## rhombohedral SiB<sub>4</sub>CAs<sub>4</sub> (R3m, no. 160)
ML-HSE06 results
predicted energy gap: 1.36 eV

## monoclinic Zn<sub>3</sub>In<sub>2</sub>O<sub>5</sub> (Cm, no. 8)
ML-HSE06 results
predicted energy gap: 1.30 eV

## BiSiS3 (P-31m)
ML-GW (G0W0@r2SCAN) results
predicted energy gap: 1.85 eV

## trigonal ordered K<sub>1.5</sub>Na<sub>0.5</sub>SeO<sub>4</sub> (P-3m1, no. 164)
ML-HSE06 results
predicted energy gap: 5.95 eV

## monoclinic NaSmMo<sub>2</sub>O<sub>8</sub> (P2/c, no. 13)
ML-HSE06 results
remark: 4f levels left out
predicted energy gap: 4.69 eV

## hexagonal MgAgAs (P6<sub>3</sub>/mmc, no. 194)
ML-HSE06 results
predicted energy gap: 0.00 eV

## monoclinic SrGeRuPb<sub>2</sub>F<sub>14</sub> (C2/c, no. 15)
ML-HSE06 results
predicted energy gap: 2.85 eV

## monoclinic NaDyO<sub>2</sub> (Cc, no. 9)
ML-HSE06 results
remark: 4f levels left out
predicted energy gap: 5.67 eV

## tetragonal AgIn<sub>5</sub>S<sub>8</sub> (P-42m, no. 111)
ML-GW (G0W0@r2SCAN) results
predicted energy gap: 1.84 eV

## NaGdSi2N4 (I-4)
ML-HSE06 results
predicted energy gap: 4.44 eV

## trigonal LaGeAgO<sub>6</sub> (P-31c, no. 163)
ML-HSE06 results
predicted energy gap: 2.78 eV

## monoclinic Mg<sub>3</sub>GaPTe<sub>3</sub> (P2<sub>1</sub>, no. 4)
ML-DD-r2SCANH with spin-orbit coupling results
predicted energy gap: 2.86 eV

## orthorhombic K<sub>3</sub>BaSnCl<sub>7</sub> (P2<sub>1</sub>2<sub>1</sub>2<sub>1</sub>, no. 19)
ML-HSE06 results
predicted energy gap: 4.54 eV

## orthorhombic C<sub>12</sub>H<sub>8</sub>N<sub>2</sub>O<sub>6</sub>S (Pmn2<sub>1</sub>, no. 31)
ML-HSE06 results
predicted energy gap: 3.14 eV

## rhombohedral Pt<sub>3</sub>HfO<sub>8</sub> (R-3m, no. 166)
ML-HSE06 results
predicted energy gap: 3.25 eV

## rhombohedral Mg<sub>3</sub>CoO<sub>4</sub> (R-3m, no. 166)
ML-HSE06 results
predicted energy gap: 4.32 eV

## monoclinic Rb<sub>4</sub>Mn<sub>2</sub>MoBr<sub>12</sub>F<sub>6</sub> (Pm, no. 6)
ML-HSE06 results
predicted energy gap: 0.85 eV

## Ra2AsBr (#166)
ML-HSE06 results
predicted energy gap: 1.75 eV

## triclinic tellurium disulfide (P1, no. 1)
ML-GW (G0W0@r2SCAN) results
predicted energy gap: 2.24 eV

## monoclinic ordered Zr<sub>1.5</sub>Ti<sub>1.5</sub>Sc<sub>4</sub>Tl<sub>2</sub>O<sub>13</sub> (P2<sub>1</sub>, no. 4)
ML-DD-r2SCANH with spin-orbit coupling results
predicted energy gap: 4.19 eV

## hexagonal NaLa<sub>2</sub>(CO<sub>3</sub>)<sub>3</sub>F (P-6m2, no. 187)
ML-DD-r2SCANH with spin-orbit coupling results
predicted energy gap: 8.19 eV

## Na2Ca3As2PbSe8 (R-3m)
ML-HSE06 results
predicted energy gap: 1.58 eV

## CaHf12MgB12N4 (P4bm)
ML-HSE06 results
predicted energy gap: 0.00 eV

## trigonal TlY(SeO<sub>4</sub>)<sub>2</sub> (P-3m1, no. 164)
ML-HSE06 results
predicted energy gap: 5.74 eV

## monoclinic Y<sub>6</sub>CoTe<sub>5</sub> (C2/m, no. 12)
ML-HSE06 results
predicted energy gap: 0.00 eV

## ZnNiSi2O6 (Pbca)
ML-HSE06 results
predicted energy gap: 5.29 eV

## tetragonal K<sub>2</sub>AlBS<sub>4</sub> (I-4, no. 82)
ML-HSE06 results
predicted energy gap: 4.23 eV

## triclinic Mg<sub>2</sub>Ti<sub>3</sub>In(PO<sub>4</sub>)<sub>6</sub> (P1, no. 1)
ML-HSE06 results
predicted energy gap: 1.52 eV

## cubic K<sub>2</sub>HfTa<sub>3</sub>O<sub>9</sub>F<sub>3</sub> (P-43m, no. 215)
ML-HSE06 results
predicted energy gap: 5.11 eV

## rhombohedral RaUCr<sub>2</sub> (R-3m, no. 166)
ML-HSE06 results
predicted energy gap: 0.00 eV

## Sr5Sc6O14 (Cmc21)
ML-HSE06 results
predicted energy gap: 5.01 eV

## tetragonal InCuMgSiS<sub>4</sub> (I-4, no. 82)
ML-HSE06 results
predicted energy gap: 2.51 eV